Output of a DFT surrogate for known or invented materials (not simulated directly):

ML-DFT (r2SCAN) run on Au15Rh3CoFe16Ti5 (P4/mmm) finished: predicted electronic band gap = 0.0 eV
ML-DFT (r2SCAN) run on Ta6Sc3O11 (P-3m1) finished: static relative permittivity = 15
ML-DFT (r2SCAN) run on C3Sb5As (P-3), Vac_{C} (q = 0), C-rich limit finished: formation enthalpy = 3.2 eV
ML-r2SCAN+rVV10 run on amorphous Ta0.54Al0.28Na0.18Ox (remark: a learned potential made the glass) finished: formation energy per atom (E_form) = -3.0 eV/atom
ML-DFT (r2SCAN) run on Y3Gd3B2O12 (P-31m) finished: Tr(κL)/3 of the isotopically pure material at room temperature (BTE, r2SCAN functional) = 3.0 W/(m K)
ML-DFT (r2SCAN) run on PdV5ThNaO16 (Pbcn) finished: hole mass = 13 mₑ
ML-r2SCAN+rVV10 run on amorphous Sc–Sb–Te (43 at.% Sc, 22 at.% Sb and 35 at.% Te) (remark: a learned potential made the glass) finished: gravimetric density = 5.0 g/cm3
ML-HSE06 on a learned potential's paths run on SiCrTeO6 (P312), Si vacancy migration, ion charge: 3, path: the easiest finished: diffusion energy barrier = 3.3 eV
ML-DFT (r2SCAN) run on In4Pd2NiSr (R-3m) finished: plasma frequency ωp = 5.0 eV
ML-r2SCAN with HSE06's shift run on amorphous B74Ge26 oxide (remark: a learned potential made the glass; this method failed a lab check) finished: predicted band gap energy by the Tauc method = 6.3 eV
an ML model of a dielectric-dependent hybrid with spin–orbit coupling run on junction between SrGeO3 and Na0.5K0.5SbO3, (001) orientation, at the in-plane lattice constant of BiAl0.5Y0.5O3 (remark: this method failed a lab check) finished: hole barrier from SrGeO3 into K0.5Na0.5SbO3 = 0.8 eV
ML-DFT (r2SCAN) run on PuYNa2S4 (P2/m) finished: incompressibility = 48 GPa
ML-DFT (r2SCAN) run on Ta (Im-3m), dilute Si solute finished: enthalpy of dissolution of the solute from its elemental form = -0.7 eV
ML-r2SCAN+D3 run on amorphous Ge–Te (18 at.% Ge and 82 at.% Te) (remark: a learned potential made the glass) finished: formation energy per atom (ΔEf) = 0.1 eV/atom
ML-r2SCAN+rVV10 run on amorphous NbSiOx (Nb:Si = 84:16) (remark: a learned potential made the glass) finished: gravimetric density = 3.8 g/cm3
ML-RPBE run on CuTl2PrK (P-3m1), (01-11) slab finished: *CO adsorption energy ΔE from RPBE = -0.7 eV
an ML model of the study of adsorption in HSE06+D4 (starting from r2SCAN's structures) run on Ni3Sb5Mo6As2 (P2_1/m), (100) slab finished: H adsorption energy (HSE06+D4) = -0.4 eV
ML-r2SCAN+U run on IrNiCa2O6 (P2_1/c) finished: hole mass = 4 mₑ
ML-DFT (r2SCAN) run on Sc2Na2SiGeO8 (Pnma) finished: hole mass = 5 mₑ
ML-r2SCAN+rVV10 with HSE06 band edges run on Ba2PdH4 (P-1), Gd on Ba's site, in the growth that favours it most (remark: further charges may be stable) finished: formation energy (EF = Eg/2) = 0.3 eV
an ML model of a dielectric-dependent hybrid with spin–orbit coupling run on junction between β-AlGa0.5In0.5O3 and β-Al1.25In0.25Ga0.5O3, (001) orientation, at the in-plane lattice constant of β-Ga2O3 (remark: this method failed a lab check) finished: electron barrier from β-AlIn0.5Ga0.5O3 into β-Al1.25In0.25Ga0.5O3 = 0.5 eV
ML-r2SCAN+rVV10 with HSE06 band edges run on Fm-3m Na2Se(110) on P4/nmm SrTiN2(001), fit 2 finished: hole barrier from Na2Se into SrTiN2 = -1.3 eV
ML-DFT-LDA run on Heusler AlAu2Sc, (331) slab finished: electron work function = 4.4 eV
ML-r2SCAN+rVV10 with HSE06 band edges run on P6/mmm SrPd5(10-10) on Pn-3m SiC2N4(100) (remark: this method failed a lab check) finished: n-type SBH = 3.0 eV
ML-r2SCAN+rVV10 with HSE06 band edges run on V(110) on LiYF4(112) (scheelite structure) finished: n-type SBH = 3.5 eV
ML-DFT (r2SCAN) run on Ti5Sc2Ge (Pbam) finished: G-modulus = 49 GPa
ML-DFT (r2SCAN) run on NiCoSrGe2 (I-4m2) finished: mean linear CTE at room temperature = 13 ppm/K
ML-hybrid DFT (HSE06) run on Zr5VP6O24 (P-1) finished: predicted electronic band gap = 2.1 eV
ML-r2SCAN+rVV10 run on C (carbon) (P6_3/mmc), dilute limit of Al doping finished: enthalpy of dissolution of the solute from its elemental form = 6.0 eV
ML-DFT (r2SCAN) run on Ge7ZrO16 (P1) finished: Tr(κL)/3 of the isotopically pure material at room temperature (BTE, r2SCAN functional) = 3 W/(m K)
ML-DFT (r2SCAN) run on InSc3Te6O18 (Pnma), (211) slab finished: surface energy γ = 0.7 J m⁻²
ML-hybrid DFT (HSE06) run on YLuB2O6 (C2/m) finished: ε_inf = 3.1